# ML estimates for possibly hypothetical materials (not simulated directly)

| formula | symmetry | theory | electrical resistivity at 300 K [μΩ cm] |
|---|---|---|---|
| W3N3S | Cmcm | ML-DFT (PBEsol) | 51 |
| intermetallic MgBi2IrRh5 | Cm | ML-r2SCAN meta-GGA | 50 |
| Tl2Sc3Se6 (thallium scandium selenide) | C2/m | ML-r2SCAN meta-GGA | 63 |
| Sr4Ni3P8Pt7 | Cmmm | ML-r2SCAN meta-GGA | 64 |
| intermetallic ScTl2 | Cmcm | ML-r2SCAN meta-GGA | 27.1 |
| Ti3ReSe (titanium rhenium selenide) | Cmcm | ML-DFT (PBEsol) | 77 |
| Y3InSi3 (yttrium indium silicide) | Imm2 | ML-r2SCAN meta-GGA | 37.5 |
| ScRh2Ge (scandium rhodium germanide) | I4mm | ML-r2SCAN meta-GGA | 18.5 |
| YAgSi2 | Cmcm | ML-DFT (PBEsol) | 24.0 |
| TiNiC2 | R-3m | ML-DFT (PBEsol) | 33.7 |
| Sr2PdAuB2 (strontium palladium gold boride) | P-6m2 | ML-r2SCAN meta-GGA | 19.1 |
| intermetallic Dy6Al8Co9Mo7 | C2/m | ML-r2SCAN meta-GGA | 137 |
| HfZr4C4 (hafnium zirconium carbide) | C2/c | ML-r2SCAN meta-GGA | 23.5 |
| intermetallic Ni3Zn2Ta | P-6m2 | ML-r2SCAN meta-GGA | 19.8 |
| intermetallic ZrCuZn2 | P4/nmm | ML-PBEsol with spin–orbit coupling | 22.5 |
| intermetallic BaNi5Ga3 | P4/mbm | ML-r2SCAN meta-GGA | 36.9 |